A fitted model's guesses (not simulated directly):

ML-r2SCAN with HSE06's shift gives Ge28As32Se40 glass (at.%) (remark: a learned potential made the glass; this method failed a lab check) an estimated Tauc-plot optical bandgap of 1.09 eV.
ML-r²SCAN predicts that Be2AsP [P212121] has an estimated bandgap of 0.82 eV.